Predictions of a model fitted to DFT for possibly hypothetical materials (not calculations).

Crystal  Symmetry  Theory  Remark  Highest phonon wavenumber at q = 0 (without LO–TO splitting) [cm^-1]
AlPt₂Hf₂Sb  I4̄2d, tetragonal  ML-DFT (r2SCAN)  without LO-TO splitting  297
Fe₂Y₃Ge₄  C2/m, monoclinic  ML-DFT (r2SCAN)  without LO-TO splitting  270
Ga₂Te₂S  Imm2, orthorhombic  ML-r2SCAN+rVV10  without LO-TO splitting  368
BaMnO₃  Pnma, orthorhombic  ML-r2SCAN+U  without LO-TO splitting  716
AlGaCl₄  Pnna, orthorhombic  ML-r2SCANh  without LO-TO splitting  516
MgTi₄As₆O₂₄  R3̄, rhombohedral  ML-DFT (r2SCAN)  without LO-TO splitting  1025
PaCu₂RbS₄  Cmcm, orthorhombic  ML-r2SCAN+rVV10  without LO-TO splitting  376
AlGaMo₄C₂  P6̄m2, hexagonal  ML-DFT (r2SCAN)  without LO-TO splitting  600
WAmPbKO₆  F4̄3m, cubic  ML-r2SCAN+U  without LO-TO splitting  816
Rb3CuO2  P21/c  ML-DFT (r2SCAN)  without LO-TO splitting  645
Sr4OI6  P63mc  ML-r2SCAN+rVV10  without LO-TO splitting  334
AlGdO₃  Pnma, orthorhombic  ML-r2SCAN+rVV10  without LO-TO splitting  743
Al₂CaC₂  P31m, trigonal  ML-DFT (r2SCAN)  without LO-TO splitting  674
ZnZr₃C₂  P6₃/mmc, hexagonal  ML-DFT (r2SCAN)  without LO-TO splitting  595
Pt₃Rb₂S₄  Fmmm, orthorhombic  ML-r2SCAN+rVV10  without LO-TO splitting  369
PuRa₃Se₇  Imm2, orthorhombic  ML-r2SCAN+rVV10  without LO-TO splitting  246
FVS2  P63/mmc  ML-DFT (r2SCAN)  without LO-TO splitting  530
beta-Zr₂O₉P₂  -  ML-DFT (r2SCAN)  without LO-TO splitting  1199
Ca3Cu3(AsO4)4  P21/c  ML-DFT (r2SCAN)  without LO-TO splitting  899
RbSi₂O₅H  Pna2₁, orthorhombic  ML-r2SCAN+U  without LO-TO splitting  2609
Cs9Dy3Zr7BCl35  R-3c  ML-r2SCAN+rVV10  without LO-TO splitting  499
MnBi₂S₄  Fd3̄m, cubic  ML-r2SCAN+rVV10  without LO-TO splitting  310
ZrSb₂  Cmmm, orthorhombic  ML-DFT (r2SCAN)  without LO-TO splitting  206
ZnNbCoAl  F-43m  ML-DFT (r2SCAN)  without LO-TO splitting  304